formula & space group & functional & remark & result \\
\hline
In$_{x}$Ga$_{1-x}$As (x = 0.3125)/Al$_{x}$Ga$_{1-x}$P (x = 0.8125) heterostructure, pseudomorphic on GaAs(001) & - & ML-HSE06 + spin-orbit coupling & this method failed a lab check & electron barrier from the first layer into the second 0.07 eV \\
(0001)-oriented hexagonal Cs$_{4}$Pt$_{5}$O$_{12}$ surface & P6$_{3}$/mmc & ML-r²SCAN+rVV10 & - & ionization energy 2.90 eV \\